Surrogate-model predictions

Calculations on nickel arsenide (10-11) [P6_3/mmc]/NbIr(100) [P4/mmm] with ML-estimated r2SCAN+rVV10 yield an ideal work of separation (W_sep) of 3.71 J m⁻².

Calculations on P63/mmc Tc(0001) on Fdd2 Au2O3(010) with ML-estimated r2SCAN+rVV10 (remark: this method failed a lab check: work of separation) yield an ideal work of separation (W_sep) of 5.16 J m⁻².

With ML-estimated r2SCAN+rVV10, we obtain for CuAu(110) [P4/mmm]/magnesium oxide (100) [Fm-3m] (remark: this method failed a lab check: work of separation) an ideal work of separation (W_sep) of 0.8 J m⁻².

Calculations on titanium nitride (100) [Fm-3m]/Ca4Sb2O(001) [I4/mmm] with ML-estimated r2SCAN+rVV10 (remark: this method failed a lab check: work of separation) yield an ideal work of separation (W_sep) of 0.68 J m⁻².

With ML-estimated r2SCAN+rVV10, we obtain for YAg(100) [Pm-3m]/CaAgAs(10-10) [P-62m] (remark: this method failed a lab check: work of separation) an ideal work of separation (W_sep) of 2.53 J m⁻².

With ML-estimated r2SCAN+rVV10, we obtain for the yttrium disilicate (111)–Cu3Au(111) interface (remark: this method failed a lab check: a work of adhesion's change between two substrates) a separation work of 0.81 J m⁻².

Calculations on Fd-3m LiZn(111) on Fm-3m LaMg3(110) with ML-estimated r2SCAN+rVV10 yield an ideal work of separation (W_sep) of 1.31 J m⁻².

With ML-estimated r2SCAN+rVV10, we obtain for zinc telluride (110) [F-43m]/palladium diselenide (001) [Pbca] an ideal work of separation (W_sep) of 0.24 J m⁻².

With ML-estimated r2SCAN+rVV10, we obtain for sodium(110) [Im-3m]/SrMg2Sb2(0001) [P-3m1] (remark: this method failed a lab check: work of separation) an ideal work of separation (W_sep) of 0.46 J m⁻².

Calculations on zinc tin arsenide (110) [I-42d]/praseodymium oxytelluride (103) [I4/mmm] with ML-estimated r2SCAN+rVV10 yield an ideal work of separation (W_sep) of 0.76 J m⁻².

With ML-estimated r2SCAN+rVV10, we obtain for Fm-3m Au(111) on Pa-3 PdAs2(110) an ideal work of separation (W_sep) of 1.71 J m⁻².

Calculations on Cmcm ScSi(001) on Fm-3m Pt(110) with ML-estimated r2SCAN+rVV10 yield an ideal work of separation (W_sep) of 5.03 J m⁻².

Calculations on mercury polonide (110) [Fm-3m]/VTc(111) [Pm-3m] with ML-estimated r2SCAN+rVV10 yield an ideal work of separation (W_sep) of 2.76 J m⁻².

With ML-estimated r2SCAN+rVV10, we obtain for titanium monosilicide (210) [Pnma]/uranyl fluoride (0001) [R-3m] (remark: this method failed a lab check: work of separation) an ideal work of separation (W_sep) of 1 J m⁻².

Calculations on AlGaAs2(112) [P-4m2] [zincblende (110)]/lanthanum oxyfluoride (100) [P4/nmm] with ML-estimated r2SCAN+rVV10 yield an ideal work of separation (W_sep) of 1.55 J m⁻².

With ML-estimated r2SCAN+rVV10, we obtain for Pm-3n V3Sb(111) on P6322 Ni3N(0001) an ideal work of separation (W_sep) of 4.86 J m⁻².

With ML-estimated r2SCAN+rVV10, we obtain for Li(110) on Sr-ended SrHfO3(101) (orthorhombic perovskite structure) (remark: this method failed a lab check: a work of adhesion's change between two substrates) a separation work of 0.91 J m⁻².

Calculations on C2/c GdNbO4(010) on I4/mmm Ba2ZnN2(101) with ML-estimated r2SCAN+rVV10 yield an ideal work of separation (W_sep) of 0.5 J m⁻².

With ML-estimated r2SCAN+rVV10, we obtain for Fm-3m Al(111) on Imma Zn2SnO4(100) [spinel (110)] (remark: this method failed a lab check: work of separation) an ideal work of separation (W_sep) of 1.85 J m⁻².

Calculations on chromium monoboride (111) [Cmcm]/PtAl(100) [P2_13] with ML-estimated r2SCAN+rVV10 yield an ideal work of separation (W_sep) of 2.95 J m⁻².

Calculations on tungsten(110) [Pm-3n]/titanium trisulfide (001) [P2_1/m] with ML-estimated r2SCAN+rVV10 (remark: this method failed a lab check: work of separation) yield an ideal work of separation (W_sep) of 3.77 J m⁻².

Calculations on Nb5Se4(110) [I4/m]/lead(100) [Fm-3m] with ML-estimated r2SCAN+rVV10 yield an ideal work of separation (W_sep) of 0.82 J m⁻².

With ML-estimated r2SCAN+rVV10, we obtain for yttrium oxyfluoride (01-12) [R-3m]/tin disulfide (0001) [P-3m1] an ideal work of separation (W_sep) of 0.4 J m⁻².

With ML-estimated r2SCAN+rVV10, we obtain for AuSn(0001) [P6_3/mmc]/Zr5Te4(110) [I4/m] an ideal work of separation (W_sep) of 1.26 J m⁻².

With ML-estimated r2SCAN+rVV10, we obtain for Fm-3m NdTe(100) on Pm-3m LaSn3(100) an ideal work of separation (W_sep) of 1.18 J m⁻².

With ML-estimated r2SCAN+rVV10, we obtain for YGa2(0001) [P6/mmm]/strontium(0001) [P6_3/mmc] an ideal work of separation (W_sep) of 2.19 J m⁻².

Calculations on Cmc21 BaZnF4(010) on Fm-3m LiI(110) with ML-estimated r2SCAN+rVV10 yield an ideal work of separation (W_sep) of 0.64 J m⁻².

With ML-estimated r2SCAN+rVV10, we obtain for cobalt aluminate (100) [Fd-3m]/BST50(110) [I4mm] [perovskite (100)] an ideal work of separation (W_sep) of 2.22 J m⁻².

Calculations on dinickel germanide (101) [Pnma]/thorium tetrachloride (100) [I4_1/amd] with ML-estimated r2SCAN+rVV10 (remark: this method failed a lab check: work of separation) yield an ideal work of separation (W_sep) of 0.35 J m⁻².

With ML-estimated r2SCAN+rVV10, we obtain for Pm-3m LaSn3(100) on Pa-3 MgTe2(100) (remark: this method failed a lab check: work of separation) an ideal work of separation (W_sep) of 1.22 J m⁻².

With ML-estimated r2SCAN+rVV10, we obtain for niobium disilicide (10-10) [P6_222]/hafnium ditelluride (0001) [P-3m1] an ideal work of separation (W_sep) of 1.12 J m⁻².

With ML-estimated r2SCAN+rVV10, we obtain for P4/mmm MnGa(001) on Fm-3m TiC(100) an ideal work of separation (W_sep) of 3.14 J m⁻².